# Surrogate-model predictions

With ML-HSE06 + SOC, we obtain for InAs/In<sub>0.125</sub>Al<sub>0.875</sub>As<sub>0.25</sub>Sb<sub>0.75</sub>, pseudomorphic on GaAs(001) (remark: this method failed a lab check) an electron barrier from the first layer into the second of 0.64 eV.
With ML-HSE06 + SOC, we obtain for GaAs<sub>1−x</sub>Sb<sub>x</sub> (x = 0.9375)/In<sub>0.375</sub>Al<sub>0.625</sub>As<sub>0.6875</sub>Sb<sub>0.3125</sub>, pseudomorphic on InSb(001) (remark: this method failed a lab check) an electron barrier from the first layer into the second of 0.16 eV.
Calculations on In0.5Ga0.5Sb/Cd0.9375Mg0.0625S0.0625Se0.9375 on GaSb(001) with ML-HSE06 + SOC (remark: this method failed a lab check) yield an electron barrier from the first layer into the second of -0.43 eV.
Calculations on Zn<sub>x</sub>Cd<sub>1−x</sub>S (x = 0.625)/In<sub>0.125</sub>Al<sub>0.125</sub>Ga<sub>0.75</sub>P, pseudomorphic on GaP(001) with ML-HSE06 + SOC (remark: this method failed a lab check) yield an electron barrier from the first layer into the second of 0.34 eV.
With ML-HSE06 + SOC, we obtain for In<sub>x</sub>Ga<sub>1−x</sub>As (x = 0.9375)/In<sub>x</sub>Ga<sub>1−x</sub>As (x = 0.0625), pseudomorphic on GaAs(001) (remark: this method failed a lab check) an electron barrier from the first layer into the second of 0.51 eV.
Calculations on Al<sub>x</sub>Ga<sub>1−x</sub>Sb (x = 0.0625)/Al<sub>x</sub>Ga<sub>1−x</sub>Sb (x = 0.875), pseudomorphic on GaSb(001) with ML-HSE06 + SOC (remark: this method failed a lab check) yield an electron barrier from the first layer into the second of 0.41 eV.
With ML-HSE06 + SOC, we obtain for Zn<sub>0.125</sub>Cd<sub>0.1875</sub>Mg<sub>0.6875</sub>Se/GaP<sub>1−x</sub>Sb<sub>x</sub> (x = 0.625), pseudomorphic on InP(110) (remark: this method failed a lab check) an electron barrier from the first layer into the second of -0.01 eV.
With ML-HSE06 + SOC, we obtain for Zn<sub>x</sub>Cd<sub>1−x</sub>Se (x = 0.1875)/GaAs<sub>1−x</sub>Sb<sub>x</sub> (x = 0.6875), pseudomorphic on In<sub>0.375</sub>Ga<sub>0.625</sub>As(001) (remark: this method failed a lab check) an electron barrier from the first layer into the second of 0.61 eV.
Calculations on GaAs/Al<sub>0.3125</sub>Ga<sub>0.6875</sub>As<sub>0.25</sub>P<sub>0.75</sub>, pseudomorphic on GaP(001) with ML-HSE06 + SOC (remark: this method failed a lab check) yield an electron barrier from the first layer into the second of -0.10 eV.
With ML-HSE06 + SOC, we obtain for Zn<sub>0.25</sub>Mg<sub>0.75</sub>S<sub>0.8125</sub>Se<sub>0.1875</sub>/Ge, pseudomorphic on Si(110) (remark: this method failed a lab check) an electron barrier from the first layer into the second of -0.36 eV.
Calculations on Al<sub>x</sub>Ga<sub>1−x</sub>Sb (x = 0.8125)/Al<sub>x</sub>Ga<sub>1−x</sub>Sb (x = 0.375), pseudomorphic on InAs(110) with ML-HSE06 + SOC (remark: this method failed a lab check) yield an electron barrier from the first layer into the second of -0.09 eV.
Calculations on CdS0.125Se0.875/CdS0.25Se0.625Te0.125 on GaSb(110) with ML-HSE06 + SOC (remark: this method failed a lab check) yield an electron barrier from the first layer into the second of 0.05 eV.